Learned estimates of DFT results for known or invented materials (not calculations).

## Zr3Al4C6 (R-3m), Al migration by the vacancy mechanism, path: the easiest
ML-r2SCAN on a learned potential's paths results
activation barrier for hopping: 1.36 eV

## Ba6Ge7Pb3O26 (P-1, triclinic), at a temperature of 300 K
ML-DFT (r2SCAN) results
lattice contribution to thermal conductivity in the isotopically pure limit: 1.26 W/m·K

## B in Mo at 550 K
ML-DFT (r2SCAN) results
free energy change per solute atom on segregation from the bulk to grain boundaries: -2.96 eV

## Li3Ag2 (Cmcm)
ML-PBEsol + SOC results
electrical resistivity at 300 K: 10.9 μΩ cm

## NiAc2Si (Amm2, orthorhombic), (001) face
ML-DFT (r2SCAN) results
surface energy σ: 0.51 J/m^2

## Cu2La2O2SeS (P4mm, tetragonal), v_{La} defect, in the growth regime where the defect forms most readily
ML-r2SCAN with HSE06 band edges results
remark: further charges may be stable
ΔHf (EF = E_VBM + Eg/2): 0.24 eV

## CoCu4Br6F (Cm, monoclinic)
ML-r2SCAN+U results
ħω_p: 0.74 eV

## hexagonal Co(0001)/CuAlSe2(103) stack
ML-r2SCAN+rVV10 with HSE06 band edges results
remark: this method failed a lab check
Schottky barrier to the conduction band: 1.24 eV

## a-Mg0.7Nd0.3O0.84N0.21/Si interface
ML-r2SCAN with hybrid band edges results
remark: a learned potential made the glass; this method failed a lab check; 4f levels left out
conduction band discontinuity (barrier for electrons): 1.00 eV

## Pd2Fe6N (Fm-3m, cubic)
ML-DFT (PBEsol) results
elastic shear modulus: 68 GPa

## Co3Ti on amorphous ZrO2
ML-DFT (r2SCAN) results
remark: a learned potential made the glass; this method failed a lab check
effective work function: 4.15 eV

## interface of β-(In0.25Ga0.75)2O3 with β-(Al0.75Ga0.25)2O3, pseudomorphic on β-Al1.5In0.5O3(001)
an ML model of a dielectric-dependent hybrid + SOC results
remark: this method failed a lab check
valence band lineup (β-In0.5Ga1.5O3 measured from β-Al1.5Ga0.5O3): 0.43 eV